Estimated by a model fitted to DFT

compound & theory & remark & work of separation [J/m²] \\
\hline
P6322 Ni3N(11-21) on Fm-3m GeTe(110) & ML-estimated r2SCAN+rVV10 & this method failed a lab check: work of separation & 1.8 \\
Fm-3m Fe3Al(100) on P6/mmm ScB2(11-20) & ML-estimated r2SCAN+rVV10 & - & 4.4 \\
Hf₃AlN(010) (Cmcm)/TaRu(110) (P4/mmm) stack & ML-estimated r2SCAN+rVV10 & - & 4.9 \\
CoS₂(100) (Pa3̄)/Bi₂GeO₅(110) (Cmc2₁) stack & ML-estimated r2SCAN+rVV10 & this method failed a lab check: work of separation & 0.4 \\
In(101) in contact with NaTaO₃(120) (orthorhombic perovskite type) & ML-estimated r2SCAN+rVV10 & this method failed a lab check: a work of adhesion's change between two substrates & 0.4 \\
I41/amd In2S3(001) on Pm-3m PbTiO3(100) & ML-estimated r2SCAN+rVV10 & - & 0.9 \\
ZrAl₃(001) (I4/mmm)/RuAs₂(101) (Pnnm) stack & ML-estimated r2SCAN+rVV10 & this method failed a lab check: work of separation & 2.8 \\
Nb₅Se₄(100) (I4/m)/PbSe(110) (Fm3̄m) stack & ML-estimated r2SCAN+rVV10 & this method failed a lab check: work of separation & 0.4 \\
WB(001) (I4₁/amd)/BiTi₈O₇(010) (Cmmm) stack & ML-estimated r2SCAN+rVV10 & - & 2.7 \\
Pm-3m Sc3InN(100) on Fm-3m PtSn2(110) & ML-estimated r2SCAN+rVV10 & - & 2 \\
P-6m2 TaN(11-20) on Pm-3n V3Ge(111) & ML-estimated r2SCAN+rVV10 & - & 4.4 \\
Cu(110) (Fm3̄m)/Yb(111) (Fm3̄m) stack & ML-estimated r2SCAN+rVV10 & - & 2.7 \\